# Values estimated by a neural network for real and hypothetical materials

Te₃SO₈ [P-1] by ML-r²SCAN and r²SCAN+rVV10 -> static k value 18.4